Surrogate-model predictions for possibly hypothetical materials:

KBr(100) [Fm-3m] grown on GeO2(10-10) [P3_121]
functional: ML-r2SCAN+rVV10
remark: this method failed a lab check
ideal work of separation: 0.66 J/m2

two-layer WCo2S4 slab
functional: ML-r2SCAN+rVV10
remark: this method failed a lab check
W_sep: 0.351 J/m2